Approximate values from a learned model for real and hypothetical materials (not simulated directly):

NiSi$_{2}$ (110)/single-layer SnS by ML-r2SCAN+rVV10 => unrelaxed work of adhesion 0.62 J m-2
In3Ir2Pd2Au (Pmn21), Pd and Au on each other's sites, charge: 0 by ML-DFT (r2SCAN) => formation energy of a close antisite pair 0.04 eV
Sn (elemental tin) (I4$_{1}$/amd), S at infinite dilution by ML-DFT (r2SCAN) => enthalpy of solution from the pure element 0.02 eV
calcium palladium tin phosphide (Ca$_{3}$Pd$_{4}$Sn$_{2}$P$_{2}$) (P2) by ML-DFT (r2SCAN) => shear modulus 27.7 GPa
copper niobium oxide (CuNbO$_{3}$) (C2/m), Ga$_{\mathrm{O}}$ center, in the growth environment that most promotes this defect by ML-r2SCAN with HSE06 band edges (remark: further charges may be stable) => formation energy ΔE$_{f}$ with the Fermi level at the center of the bandgap 4.81 eV
titanium boride (Ti$_{3}$B$_{2}$) (Cmmm), (010) surface by ML-r2SCAN+rVV10 => γ$_{surf}$ 2.26 J m-2
V$_{2}$Sb$_{2}$Ru (I4/mmm), (101) surface by ML-RPBE => RPBE adsorption energy of H -0.40 eV
cubic LaPd$_{3}$ (100)/monoclinic SrNb$_{2}$O$_{6}$ (010) interface by ML-r2SCAN+rVV10 with HSE06 band edges (remark: this method failed a lab check) => Φ$_{Bn}$ 0.37 eV
copper chromium sulfide (Cu$_{3}$Cr$_{4}$S$_{8}$) (R3m) by ML-DFT (r2SCAN) => unscreened plasma frequency 1.43 eV
La$_{2}$In$_{5}$Ga$_{2}$Ag$_{5}$Pd$_{2}$ (Cmcm), Vac$_{\mathrm{In}}$[0] center, In-rich conditions by ML-DFT (r2SCAN) => defect formation enthalpy ΔH$_{f}$ 1.32 eV
Hf(CO$_{3}$)$_{2}$ (hafnium(IV) carbonate) (P2$_{1}$/c) by ML-r2SCAN+rVV10 (remark: without LO-TO splitting) => ω$_{max}$(Γ) 1645 cm^-1
HoAlGa$_{4}$PtRh (P$\bar{3}$m1) by ML-DFT (r2SCAN) => enthalpy of formation -0.76 eV per atom
Ni4Au (I4/m) by ML-r2SCAN, quasi-harmonic to first order => r²SCAN orientation-averaged coefficient of linear thermal expansion at room temperature 13.2 10⁻⁶/K
Nb$_{3}$Ga intermetallic (Fm$\bar{3}$m), (331) surface by ML-DFT-PBEsol => workfunction 4.20 eV
Y$_{9}$C$_{3}$O$_{2}$NF$_{6}$ (P1) by ML-DFT (r2SCAN) => unscreened plasma frequency 2.77 eV
Ir$_{3}$Os–a-SiO$_{2}$ interface by ML-DFT (r2SCAN) (remark: a learned potential made the glass) => unrelaxed W$_{sep}$ 0.61 J m-2
yttrium manganese zirconium selenide (Y$_{3}$Mn$_{3}$ZrSe$_{8}$) (R$\bar{3}$m) by ML-r2SCAN+rVV10 => shear modulus 33.5 GPa
Sc$_{3}$Mg$_{4}$Pd$_{4}$ intermetallic (Immm) by ML-DFT (r2SCAN) => unscreened plasma frequency 3.73 eV
scandium iridium indium germanide (Sc$_{3}$IrIn$_{3}$Ge$_{2}$) (P$\bar{6}$2m) by ML-r2SCAN, quasi-harmonic to first order => r²SCAN orientation-averaged coefficient of linear thermal expansion at room temperature 12.6 10⁻⁶/K
Fm-3m Rh(110) on I-43d Bi4Si3O12(110) by ML-r2SCAN+rVV10 with HSE06 band edges (remark: this method failed a lab check) => Φ$_{Bn}$ 2.43 eV
Rb$_{8}$Ba$_{6}$Al$_{6}$SnTe$_{7}$O$_{42}$ (R$\bar{3}$) by ML-DFT (r2SCAN) => shear modulus 68 GPa
zinc-blende BN (110) with a NaCl-type KI (100) overlayer by ML-r2SCAN+rVV10 (remark: this method failed a lab check) => work per unit area to separate the interface into two free surfaces 0.26 J m-2
amorphous SiO2/HfO2 with an oxide layer of 75% Dy and 25% Y by ML-DFT (r2SCAN) (remark: a learned potential made the glass; this method failed a lab check; the HfO2 is largely crystalline) => threshold voltage shift -0.388 V
lithium palladium oxide (Li$_{2}$PdO$_{2}$) (Immm), Li$_{\mathrm{Pd}}$ center by ML-hybrid DFT (HSE06) (remark: further charges may be stable) => acceptor ionization energy (1-/0) 0.57 eV